Surrogate-model predictions

monoclinic hafnium zirconate (space group Pc), defect pair of substitutional Ge on the Hf site and substitutional C on the Zr site, compositionally ordered alloy by ML-DFT-HSE06 (remark: shallow levels aren't counted) → transition level below conduction band (-4/-6) 0.33 eV
wurtzite AlN (space group P63mc), B on Al's site next to La on Al's site by estimated DFT-HSE06 (remark: shallow levels aren't counted) → transition level below conduction band (+2/+1) 5.57 eV